Machine-learning estimates, not calculations

When I23 Bi12SiO20(100) on P43212 ZnP2(001) is calculated with ML-r2SCAN+rVV10, the work of separation W_sep is 0.94 J m⁻².
When a cubic CoSi2(110)/orthorhombic Pd2B(101) stack is calculated with ML-r2SCAN+rVV10, the work of separation W_sep is 3.34 J m⁻².
When an orthorhombic Sr2PdO3(001)/cubic K2PtCl6(111) stack is calculated with ML-r2SCAN+rVV10, the work of separation W_sep is 0.63 J m⁻².
We ran ML-r2SCAN+rVV10 on a hexagonal MoTe2(0001)/cubic TiPtGe(100) stack and found that its work of separation W_sep is 0.82 J m⁻².
When an orthorhombic NiSi(111)/tetragonal CsAuCl3(112) stack is calculated with ML-r2SCAN+rVV10 (remark: this method failed a lab check: work of separation), the work of separation W_sep is 1.66 J m⁻².
When an orthorhombic PbCl2(100)/zircon-type ZrSiO4(110) stack is calculated with ML-r2SCAN+rVV10, the work of separation W_sep is 0.59 J m⁻².
When P63/mmc NiAs(10-10) on Pm-3m CoAl(100) is calculated with ML-r2SCAN+rVV10, the work of separation W_sep is 3.7 J m⁻².
We ran ML-r2SCAN+rVV10 on a hexagonal Hf5Si3(10-10)/tetragonal Zn3P2(100) stack (remark: this method failed a lab check: work of separation) and found that its work of separation W_sep is 2.85 J m⁻².
We ran ML-r2SCAN+rVV10 on Fm-3m Ni(111) on Cmcm TaB(001) and found that its work of separation W_sep is 4.54 J m⁻².
When an oP10-CrB4(100)/monoclinic Co2Al9(001) stack is calculated with ML-r2SCAN+rVV10, the work of separation W_sep is 4.68 J m⁻².
When a fcc Au(110)/cubic CsPbBr3(100) stack is calculated with ML-r2SCAN+rVV10 (remark: this method failed a lab check: work of separation), the work of separation W_sep is 0.74 J m⁻².
We ran ML-r2SCAN+rVV10 on the interface between Pb(001) and MoSi2(110) (molybdenum disilicide structure) (remark: this method has passed no lab check, and failed one on pairs that react) and found that its work of separation W_sep is 1.4 J m⁻².
We ran ML-r2SCAN+rVV10 on I4/mmm NbPd3(112) on P-3m1 Sc2C(0001) and found that its work of separation W_sep is 3.52 J m⁻².
We ran ML-r2SCAN+rVV10 on a cubic Nb3Ge(100)/hexagonal Hf(10-10) stack and found that its work of separation W_sep is 4.49 J m⁻².
When a rhombohedral NiCl2(0001)/tetragonal Ba2PbO4(110) stack is calculated with ML-r2SCAN+rVV10, the work of separation W_sep is 0.29 J m⁻².
When C2/c Pd5B2(100) on P4/mmm PdHg(110) is calculated with ML-r2SCAN+rVV10, the work of separation W_sep is 2.52 J m⁻².